Estimates, from a fitted model

Columns: ML-estimated band gap [electron-volts]; ML-estimated total thermal conductivity [W/(m K)]; ML-estimated formation enthalpy [eV/atom]; ML-estimated elastic modulus [gigapascals]; ML-estimated volume per atom [Å³]
Al0.82In0.18As0.75Sb0.25: 1.71 7.4 -0.45 87 25
Ga0.39Fe0.61N1.15 (gallium iron nitride): 0.88 25.2 -0.27 188 10.9
FPrTe: 1.56 2.28 -2.9 95 23
Ba2InSiSbO8: 3.97 1.74 -2.7 126 14.6
CrTi0.94Y0.06SbO6: 2.32 6.0 -2.4 271 10.7
As2NaSb3Sr2Zn5: 0.34 1.24 -0.59 50 25
R-3 Si0.8Sn0.2BiTe3: 0.21 0.60 -0.20 37.0 33
CsAlTe2 (cesium aluminum telluride): 2.76 1.03 -1.0 15.7 40
As3B3Cd: 1.49 16.7 0.03 151 15.9
AgIrS2 (silver iridium sulfide): 1.20 4.03 -0.33 74 18.8
BiBrO2Zn: 3.00 1.27 -1.4 59 18.8
Ag0.9Hg0.1F (silver mercury fluoride): 2.60 0.60 -1.1 32.3 15.1
Cmcm BiBr2CuS: 1.13 0.72 -0.55 39.3 25
Al0.37In0.63P: 2.23 11.7 -0.50 98 23
GeLu2NiO6: 3.74 3.22 -2.8 217 11.0
AlAs0.85Sb0.15: 1.83 21.4 -0.54 98 24